ML estimates (not simulated directly).

ML-r2SCAN predicts that Sn2CuFe2Zn [I4mm] has an enthalpy of formation of 0.13 eV/atom.
ML-r2SCAN+rVV10 with HSE06 band edges gives Ni on W's site in WSiS4 [P-3m1] (remark: further charges may be stable) a transition level ε(0/−) measured from the VBM of 0.67 eV.
ML-r2SCAN+rVV10 gives the (10-1) SbCl surface [C2/m] an E_surf of 0.17 J/m².
ML-r2SCAN+U gives CrAlLa2O6 [F-43m] an enthalpy of formation of -3.44 eV/atom.
ML-r2SCAN+rVV10 gives amorphous Si55C19H16N10 at 2.152 g/cm³ (remark: a learned potential made the glass) a Young's modulus of 111 GPa.
ML-r2SCAN+rVV10 predicts that Rb3SbTe3Pb3 [I-4m2] has a mh* of 0.38 m_e.
ML-PBE0 gives Ba6MgThB6O18 [R-3] an estimated band-gap energy of 7.08 eV.
ML-r2SCAN+rVV10 gives CrCu2Cs2S4 [P42/mcm] an average LTC at 300 K excluding isotope scattering, from r2SCAN Boltzmann transport calculations of 1.67 W/m-K.
ML-r2SCAN gives Pt6ScY [P4/mmm] a shear modulus μ of 84 GPa.
ML-r2SCAN predicts that the (102) In4Co2Sc surface [P4/mmm] has an E_surf of 1.12 J/m².
ML-r2SCAN gives TaY deposited on ZrO2 (remark: a learned potential made the glass) an unrelaxed work of adhesion of 4.16 J/m².
ML-r2SCAN with HSE06 band edges gives Ag vacancy in Sr2AgTcO6 [P21/c] (in the growth that favours it most) (remark: further charges may be stable) a formation energy ΔEf with the Fermi level at the center of the bandgap of 0.97 eV.
ML-r2SCAN predicts that the (112) MnHf3Si surface [Cmcm] has a vacuum work function of 3.91 eV.
ML-r2SCAN+rVV10 with HSE06 band edges predicts that monolayer PtTe2 on Rh(100) (remark: this method failed a lab check) has a Schottky barrier to the conduction band of 1.02 eV.
ML-r2SCAN+rVV10 predicts that amorphous Te78Cr12In10 oxide (remark: a learned potential made the glass) has a dens. of 5.50 g/cm^3.
ML-r2SCAN gives TiAl5N4 [C2/m] an incompressibility of 172 GPa.
ML-r2SCAN gives Ge3ZrO8 [P-1] an electron band mass of 0.42 m_e.
ML-r2SCAN gives an In substitutional in Si [Fd-3m] (remark: further charges may be stable) a transition level ε(0/−) measured from the VBM of 0.14 eV.
ML-r2SCAN+rVV10 with HSE06 band edges predicts that corundum-structured Al2O3(11−20) with a Li(110) overlayer has a Schottky barrier to the conduction band of 2.28 eV.
ML-HSE06 predicts that Cu2CoSiSe4 [I-42m] has an estimated band-gap energy of 1.71 eV.
ML-r2SCAN predicts that Ti12Fe3Pd9Rh8 [Imm2] has a shear modulus μ of 64 GPa.
ML-r2SCAN gives CoTa on amorphous SiO2 (remark: a learned potential made the glass) an unrelaxed work of adhesion of 1.79 J/m².
ML-r2SCAN gives amorphous Sn64Zn19Y17 oxide (remark: a learned potential made the glass) a zero-frequency dielectric constant of 15.3.
ML-r2SCAN gives Ga4RhIn [Amm2] an incompressibility of 88 GPa.